The following values are all machine-learning estimates of the named functional's results, rather than calculations or measurements. Some random noise has been added.

Entry for the 1NN complex of one O atom in place of a host N atom with O substituting for N in bulk hexagonal BN: ML-estimated HSE06 association energy (energy released on pairing, with all species neutral) = about 1.37 eV.
Question: For one Zr atom in place of a host N atom in the first coordination shell of a vacancy on the N sublattice in orthorhombic Si2N2O, what is the complex binding energy (sum of the two neutral formation energies minus that of the neutral pair) in ML-estimated HSE06? Answer: 2.15 eV.
In this work, the neutral binding energy (referenced to the two isolated neutral defects, positive if pairing is favoured) for the Pd_i defect in the first coordination shell of the S-on-O substitution in bixbyite Y2O3 at the ML-estimated HSE06 level is 1.08 eV.
The ML-estimated HSE06 number for the binding energy of Ca on the Ge sublattice with a substitutional O atom as its nearest neighbour in germanium (remark: all defects neutral) is about 3.53 eV.
Next is a complex of one Se atom in place of a host Si atom and Ga at a site normally held by Si at nearest-neighbour separation in Si (Fd-3m), where ML-estimated HSE06 puts the binding energy (neutral pair relative to its separate neutral parts, positive if bound) at 2.29 eV.
Density functional theory with ML-estimated r2SCAN puts the relaxed separation energy per unit area for Au(111) on lithium niobate-type LiNbO3(11-20) with O at 2/3 monolayer coverage where the two meet (remark: not checked against measurements) at 0.4 J/m².
As for Zn occupying one Si site at the boundary between Si(111) and a film of Cd (hcp) (remark: an idealized interface), the segregation energy (minimum dopant energy over interface sites minus its energy within the semiconductor) with ML-estimated r2SCAN comes out at -1.3 eV.
Applied to substitutional N in the first coordination shell of P occupying one Ge site in germanium (remark: all defects neutral), ML-estimated HSE06 gives the pair binding energy as about 1.43 eV.
Turning to a layer of Ag(001) on a substrate of TaSi2(0001) (C40 structure) with 1.0e15 atoms/cm² of O sandwiched between them (remark: this method has passed no lab check, and failed one on pairs that react), the ML-estimated r2SCAN+rVV10 relaxed separation work amounts to 0.9 J/m2.
For the Cu(111)/Sr-ended SrZrO3(101) (orthorhombic perovskite structure) boundary decorated with an amount of O equivalent to 1/4 ML (remark: not checked against measurements), the ML-estimated r2SCAN relaxed separation energy per unit area is 1.01 J/m².
